{"compound": "KMg(CO3)Cl", "space_group": "P-6m2", "method": "ML-r2SCAN", "mh* [m0]": 3}
{"compound": "amorphous BSiON (22.1 at.% B, 19.6 at.% Si, 29.7 at.% O and 28.5 at.% N)", "method": "ML-r²SCAN with HSE06's shift", "remark": "a learned potential made the glass; this method failed a lab check", "predicted Tauc band gap [eV]": 4.9}
{"compound": "SrHo2NbVAg6Te12", "space_group": "Pmc21", "method": "ML-r²SCAN+rVV10", "elastic shear modulus [GPa]": 12}
{"compound": "La4GeS3", "space_group": "P4/mmm", "method": "ML-r2SCAN", "compression modulus [GPa]": 75}